These calculated values have been blurred a little, so none is exact

approximate HSE06 gives a nearest-neighbor pair of a N_i interstitial and a sulfur atom occupying a carbon site in 4H-SiC (space group P63mc) (remark: N_i can rearrange into a lower defect) a charge-conserving binding energy for S_C(0) + N_i(-1) → S_C–N_i(-1) of 1 eV.

approximate HSE06 gives F on O's site next to Sc on Hf's site in ferroelectric orthorhombic HfO2 a binding energy (attraction positive) for F_O(+1) + Sc_Hf(0) → F_O–Sc_Hf(+1) of 0.36 eV.

approximate HSE06 gives Li at a Zn site beside an Al atom occupying a Zn site in InGaZnO4 (space group P2/m) (an ordered alloy) a binding energy (positive if they attract) (Al_Zn(+1) + Li_Zn(-1) → Al_Zn–Li_Zn(0)) of 0.95 eV.

approximate HSE06 predicts that Be on Ga's site next to a vacancy of Ga in wurtzite GaN (space group P63mc) (remark: Be_Ga–v_Ga(-4) may not be converged; Be_Ga–v_Ga can rearrange into a lower defect) has a binding energy of the -4 complex of -0.9 eV.